Estimated by a model fitted to DFT

## 4H-SiC, Cl interstitial defect neighboring an O interstitial defect
ML-predicted HSE06 results
pair binding energy for Cl(i) (q = +1) + O(i) (q = 0) ⇌ (Cl(i)-O(i)) (q = +1) (positive = bound): 1.21 eV

## Ge, substitutional As atom neighboring a substitutional Mg atom
ML-estimated HSE06 results
pair binding energy for neutral defects (positive = bound): 1.77 eV

## Si, Cr interstitial defect neighboring a Na interstitial defect
ML-HSE06 results
pair binding energy for neutral defects (positive = bound): 0.3 eV

## polar orthorhombic HfO2 [Pca21], K atom occupying a Hf lattice site neighboring a vacancy on the O sublattice
ML-estimated HSE06 results
pair binding energy for K(Hf) (q = -3) + V(O) (q = +2) ⇌ (K(Hf)-V(O)) (q = -1) (positive = bound): 2.89 eV